Estimated by a model fitted to DFT

Within ML-predicted r²SCAN+rVV10, the Cd (0001)/spinel-structured MgGa2O4 (001) interface (remark: this method failed a lab check: a work of adhesion's change between two substrates) is found to have an interfacial work of separation of 0.47 J/m2. orthorhombic LaLuO3 (100) covered by cubic K2Te (110) was studied in ML-predicted r²SCAN+rVV10, where its interfacial work of separation equals 0.89 J/m2. hexagonal MnSb (10-10) covered by cubic Ta3Al2C (100) was studied in ML-predicted r²SCAN+rVV10, where its interfacial work of separation equals 2.48 J/m2. Within ML-predicted r²SCAN+rVV10, tetragonal Sn (101) covered by cubic LuPd (100) is found to have an interfacial work of separation of 2.56 J/m2.